Surrogate-model predictions

- beta-Ga2O3 in C2/m, Ca on Ga's site next to Si on O's site: surrogate HSE06 (remark: shallow levels aren't counted) -1/-2 ionization level above the VBM 3.9 eV
- wurtzite AlN in P63mc, complex of Zr on the Al site and interstitial Mn: ML-estimated HSE06 (remark: shallow levels aren't counted) +2/+1 level relative to the VBM 2.49 eV
- α-quartz SiO2, nearest-neighbor pair of a V_Si vacancy and Nb on the Si site: ML-estimated HSE06 (remark: shallow levels aren't counted) +1/0 level, VBM-referenced 1.94 eV
- monoclinic ZrO2 in P21/c, W at a site normally held by Zr next to substitutional C on the O site: ML-HSE06 (remark: shallow levels aren't counted) transition level above valence band (-1/-2) 4.67 eV